Machine-learning estimates, not calculations

Calculations on LiPd(10-10)/pentamolybdenum trisilicide (110) with surrogate r2SCAN+rVV10 yield a work of separation W_sep of 3.58 J/m2.

Calculations on the iridium(111)/4H-structured silicon carbide (11−20) interface with surrogate r2SCAN+rVV10 (remark: this method failed its lab check) yield a work of separation W_sep of 4.11 J/m2.

Calculations on Pca21 HfO2(110) on R-3 BaSnF6(01-12) with surrogate r2SCAN+rVV10 yield a work of separation W_sep of 1.9 J/m2.

Calculations on titanium hydride (112)/La2BiO2(103) with surrogate r2SCAN+rVV10 yield a work of separation W_sep of 1.55 J/m2.